Pr3NbO4Br6 [#176] was studied in ML-r²SCAN+rVV10 (remark: 4f moments left out), where its magnetic moment per atom equals 0.000 Bohr magnetons per atom.
Within ML-r²SCAN shifted to the HSE06 gap, Tl2Hg(SeO3)2 [#166] is found to have a RI at 589 nm (polarization ⊥ c) of 2.21.
CoRhMg2 [#225] was studied in ML-r2SCAN, where its abs. cross section per particle volume (small sphere in water, 400–700 nm) equals 23.1 μm²/μm³.
AgCuBa2Te4 [#5] was studied in ML-r²SCAN+rVV10, where its elastic modulus c11 equals 57 GPa.
Cs2NaMo3F12 [R-3m] was studied in ML-r²SCAN+U, where its magnetic transition temperature from mean-field theory (MFT) equals 7.3 K.
(ZrO2)0.545(Al2O3)0.158(TiO2)0.242(Sc2O3)0.055 glass was studied in ML-r²SCAN+rVV10 (remark: a learned potential made the glass), where its mean bond length ⟨d⟩ equals 2.032 Å.
Hf4MnIr2 [#166] was studied in ML-r2SCAN, where its ε2 at 0.5 eV excluding the intraband (Drude) term equals 27.7.